Approximate values: calculated results with some random noise added.

Method: approximate r2SCAN+rVV10 with HSE06 band edges; property: conduction-band offset (TiNBr minus Bi₂Te₂Se); structure: a TiNBr/Bi₂Te₂Se van der Waals heterostructure (remark: unreliable, as it has next to no gap); value: -0.18 eV.
Note on a WSSe/PbI₂ van der Waals heterostructure: conduction-band offset (WSSe minus PbI₂) with approximate r2SCAN+rVV10 with HSE06 band edges is 0.60 eV.
The approximate r2SCAN+rVV10 with HSE06 band edges data give the conduction-band offset (SiH minus Bi₂Se₃) for a SiH/Bi₂Se₃ van der Waals heterostructure as 2.46 eV.
For reference, the approximate r2SCAN+rVV10 with HSE06 band edges conduction-band offset (GeSe minus SnS₂) for GeSe on SnS2 (remark: unreliable, as it has next to no gap) is about 1.69 eV.
In approximate r2SCAN+rVV10 with HSE06 band edges, the conduction-band offset (MoSi₂N₄ minus PbI₂) associated with a MoSi₂N₄/PbI₂ van der Waals heterostructure is 1.26 eV.
Going by approximate r2SCAN+rVV10 with HSE06 band edges, the conduction-band offset (PbO minus HfS₃) for PbO on HfS3 should be about 2.73 eV.
